Estimates, from a fitted model

Columns: ML-estimated Debye temperature Θ_D [K]; ML-estimated room-temperature thermal conductivity [W/(cm K)]; ML-estimated bulk modulus [GPa]; ML-estimated enthalpy of formation [eV/atom]
AlRuRe₂ = 363 0.258 290 -0.30
Ni₀.₅₄Cu₀.₄₆S₂ = 390 0.0427 80 -0.33
CaIn₃ = 199 0.53 43 -0.41
MnPdO₂ = 392 0.369 150 -1.43
Mg2BiH6IO9 = 350 0.0111 47 -1.38
Zr₀.₉₆Sc₀.₀₄ = 279 0.170 90 -0.07
Sr₅CuFe₂O₉ = 417 0.0306 120 -2.50
ClN₃ = 184 0.0260 7.1 0.56
Zr₅.₉Hf₀.₀₅Cr₀.₈₅Te₂.₂ = 287 0.054 110 -0.62
Fe₂.₇₆Ru₀.₂₄C = 440 0.109 190 0.05
Ni2MnIn0.36Fe0.64 = 338 0.299 130 -0.16
MgPtP = 272 0.089 130 -0.80
Zr₃Re₆Si₄ = 357 0.120 240 -0.61
P4/nmm Sm₀.₉Rh₀.₁SbTe = 228 0.071 66 -1.21
I4/mmm SrCu₂As₁.₇₆Sb₀.₂₄ = 234 0.128 62 -0.58
YFe₄Sb₁₂ = 308 0.0164 90 -0.21
Y3Mg7Fe = 318 0.129 47 -0.11
I4₁md HoNiSi = 329 0.120 120 -0.84
Li3Zn2VO6 = 490 0.0289 80 -2.23
SrGa₂Ir₃ = 303 0.178 160 -0.51
DyPtAs = 246 0.083 120 -1.26
Ru₂Se₆O₂₁ = 267 0.0328 26 -0.73
P4/nmm CuInSO = 277 0.0244 90 -0.98
InGeSe3 = 188 0.0147 38 -0.50
Ge₀.₅Al₀.₅ = 349 0.103 69 -0.05
Im-3m Ca₀.₁Ta₀.₉ = 239 0.210 160 0.04
HfCo₂B₄ = 646 0.255 260 -0.62
chlorine(IV) oxide = 190 0.0291 10 0.02
LaNi₄Cu₃O₁₂ = 539 0.053 190 -1.24
Ba₃Bi₄Pt₃ = 155 0.0234 62 -0.83
LaSb₂Pt₀.₉₃Au₀.₀₇ = 222 0.070 90 -0.99
VTe₃Ir₃ = 192 0.0471 67 -0.26